Approximate values: calculated results with some random noise added.

In the approximate DFT-HSE06 description of a tin–vacancy defect pair (Sn(Hf)–V(O)) in monoclinic HfO2 (No. 14), the Eb (Sn(Hf) (q = -2) + V(O) (q = 0) → (Sn(Hf)-V(O)) (q = -2), > 0 is attractive) is 1.18 eV.
For C on O's site next to F on O's site in HfO2 (Pca21) (remark: the host may rearrange around C_O–F_O(+7); C_O–F_O(+7) may not be converged; the host may rearrange around C_O(+6); C_O(+6) may not be converged), approximate DFT-r2SCAN gives the Eb (C(O) (q = +6) + F(O) (q = +1) → (C(O)-F(O)) (q = +7), > 0 is attractive) as about -1.7 eV.
Using approximate DFT-r2SCAN, we find that the migration barrier along [0 1 0] for silicon interstitial migration in θ-Al2O3 (neutral) is about 0.08 eV.
Approximate DFT-HSE06 puts the migration barrier along [0 0 1] for Mg migration by the interstitial mechanism in SiO2 (P3221, α-quartz, charge +2) at about 0.43 eV.
The approximate r2SCAN+rVV10 with HSE06 band edges data give the ΔEc (MgCN2 relative to SrCaGe) for the MgCN2(01-12) (R-3m)/SrCaGe(001) (Pnma) heterointerface as about 1.29 eV.
Applied to a Mn3Nb electrode on a-HfO2 (remark: a learned potential made the glass), approximate DFT-r2SCAN gives the unrelaxed work of separation as about 2.97 J/m².
According to approximate DFT-HSE06, the Eb (neutral defects, > 0 is attractive) for Au on Si's site next to Se on Si's site in diamond cubic Si (Fd-3m) equals about 2.09 eV.
Note that the approximate DFT-r2SCAN Eb (C(O) (q = +2) + Si(Hf) (q = 0) → (C(O)-Si(Hf)) (q = +2), > 0 is attractive) for a carbon–silicon defect pair (C(O)–Si(Hf)) in hafnium oxide HfO2 (No. 29) is 2.95 eV.
Estimated interface segregation energy E_seg with respect to bulk Ge for Na in an interfacial interstitial site of the GaAs/Ge(110) heterostructure (1.46×10¹⁴ per cm²) (approximate DFT-r2SCAN): -0.12 eV.
The value we adopt for the approximate DFT-r2SCAN grain boundary segregation energy for the lowest-energy site of K solute in Rh at 900 K is -2.1 eV.
This section concerns hafnium interstitial migration in cadmium telluride CdTe (+4 charge state), whose energy barrier for three-dimensional migration in approximate DFT-HSE06 is about 1.72 eV.
Note on a strontium–vacancy defect pair (Sr(La)–V(La)) in hexagonal La2O3 (remark: the host may rearrange around Sr_La–v_La(0); the host may rearrange around Sr_La–v_La(-2)): trap depth Ec − Et (0/2−) with approximate DFT-HSE06 is 3.95 eV.
For the unrelaxed work of separation for a Ti3Hf electrode on a-HfSiO4 (remark: a learned potential made the glass), the approximate DFT-r2SCAN value is 3.26 J/m².
